Calculated results with some random noise added

We ran approximate HSE06 hybrid DFT on Si on Hf's site next to a vacancy of O in HfO2 (space group Pca21) and found that its pairing energy for neutral pair from neutral constituents (> 0 is attractive) is 0.9 eV.
When a pair made of La replacing Al and Ti replacing Al in corundum (aluminum(III) oxide) is calculated with approximate HSE06 hybrid DFT, the pairing energy for La<sub>Al</sub><sup>0</sup> + Ti<sub>Al</sub><sup>-</sup> + e⁻ → (La<sub>Al</sub>–Ti<sub>Al</sub>)<sup>2-</sup> (> 0 is attractive) is 0.59 eV.
We ran approximate HSE06 hybrid DFT on Zr on La's site next to interstitial H in hexagonal La2O3 (space group P-3m1) and found that its pairing energy for Zr<sub>La</sub><sup>+</sup> + H<sub>i</sub><sup>+</sup> → (Zr<sub>La</sub>–H<sub>i</sub>)<sup>2+</sup> (> 0 is attractive) is 0.45 eV.
When C on B's site next to N on B's site in h-BN (space group P63/mmc) is calculated with approximate HSE06 hybrid DFT, the pairing energy for neutral pair from neutral constituents (> 0 is attractive) is -0.22 eV.